* NaSbO3/Sr0.5Pb0.5TiO3 heterojunction, strained to AgTa0.75Nb0.25O3 (001): an ML model of a dielectric-dependent hybrid with spin–orbit coupling (remark: this method failed a lab check) band offset VBM(first layer) − VBM(second layer) -1.80 eV
* Li3BaLuSiN4 (C2/m): ML-r2SCAN estimated bandgap energy 1.98 eV
* Rb2GeTe5 (Pna21, No. 33): ML-r2SCAN hole effective mass 1.42 m_e
* Ba2Ga3Au4As (R3m, No. 160): ML-r2SCAN estimated bandgap energy 0.00 eV